compound, symmetry, system, theory, remark, result
Sr6AlZn2Cu4Pt2, Pm, -, ML-DFT (r2SCAN), without LO-TO splitting, top zone-centre optical mode 249 1/cm
Al8SbP7, F-43m, -, ML-r²SCAN+rVV10, -, estimated band-gap energy 1.3 eV
RaCaF4, P4/nmm, "V(F) defect, under the most favorable growth conditions for the defect", ML-r²SCAN+rVV10 with HSE06 band edges, further charges may be stable, energy of defect formation with the Fermi level at the gap centre -2.0 eV
HfSnSe3, R-3, -, ML-r²SCAN+rVV10, -, ΔH_f -1.0 eV/atom